At the ML-r2SCAN level, Au₉CuMgSc₄ in I4, No. 79 shows a net magnetization of 0.00 μB/atom. At the ML-r2SCAN level, Ir₄RuCo₃ in C2/m, No. 12 shows a net magnetization of 0.00 μB/atom. According to ML-r2SCAN, TlGa₂CaSe₆ in P1̄, No. 2 has a net magnetization of 0.00 μB/atom. At the ML-r2SCAN level, Mn2AsS in I41/amd shows a net magnetization of 0.00 μB/atom. At the ML-r2SCAN level, CoAl₃ in P1, No. 1 shows a net magnetization of 0.00 μB/atom. At the ML-r2SCAN level, In₂Cd₂Pb₂NaKSe₈ in C2/m, No. 12 shows a net magnetization of 0.00 μB/atom. According to ML-r²SCAN+rVV10, SeAl₂GeS₆ in C2/c, No. 15 has a net magnetization of 0.00 μB/atom. At the ML-r²SCAN+rVV10 level, Ra₂Ag₂Te₃ in P2₁/c, No. 14 shows a net magnetization of 0.00 μB/atom. According to ML-r²SCAN+rVV10, Ga₂LiGeAs in P2/m, No. 10 has a net magnetization of 0.00 μB/atom. At the ML-r2SCAN level, Hf₈BN₇ in Fm3̄m, No. 225 shows a net magnetization of 0.00 μB/atom. According to ML-r2SCAN, Se₈C in P2₁/c, No. 14 has a net magnetization of 0.00 μB/atom. At the ML-r²SCAN+rVV10 level, Co₇Tl₄Rb₂P₁₄I₃₃ in P2₁/m, No. 11 shows a net magnetization of 0.00 μB/atom.